Output of a DFT surrogate for possibly hypothetical materials

According to ML-r2SCANh, trigonal Zn3TiSiGeN6 (P31m, no. 157) (remark: without LO-TO splitting) has a top optical phonon of 888 cm-1. According to ML-r2SCAN+rVV10, orthorhombic Sn2CaO3 (Pnma, no. 62) (remark: without LO-TO splitting) has a top optical phonon of 594 cm-1. According to ML-r2SCAN+rVV10, orthorhombic Ba5S4Se (Immm, no. 71) (remark: without LO-TO splitting) has a top optical phonon of 219 cm-1. According to ML-r2SCAN meta-GGA, Ba2V2O7 (Pbcn) (remark: without LO-TO splitting) has a top optical phonon of 957 cm-1. According to ML-r2SCAN+rVV10, rhombohedral GdRbO2 (R-3m, no. 166) (remark: without LO-TO splitting) has a top optical phonon of 464 cm-1. At the ML-r2SCAN meta-GGA level, monoclinic LaLiKAsO5 (P2, no. 3) (remark: without LO-TO splitting) shows a top optical phonon of 806 cm-1. According to ML-r2SCAN+rVV10, Lu2Hf4Ni2Se3S8 (P-1) (remark: without LO-TO splitting) has a top optical phonon of 353 cm-1. According to ML-r2SCANh, BaGdAgSe3 (Cmcm) (remark: without LO-TO splitting) has a top optical phonon of 180 cm-1. At the ML-r2SCAN+U level, monoclinic TiPoO4 (C2/m, no. 12) (remark: without LO-TO splitting) shows a top optical phonon of 757 cm-1. According to ML-r2SCAN+rVV10, triclinic Bi3Y3I2Br4O6 (P-1, no. 2) (remark: without LO-TO splitting) has a top optical phonon of 603 cm-1. According to ML-r2SCAN+rVV10, triclinic C18H20CuN4O6 (P-1, no. 2) (remark: without LO-TO splitting) has a top optical phonon of 3423 cm-1. According to ML-r2SCAN meta-GGA, tetragonal Co2LuGe2 (I4/mmm, no. 139) (remark: without LO-TO splitting) has a top optical phonon of 302 cm-1.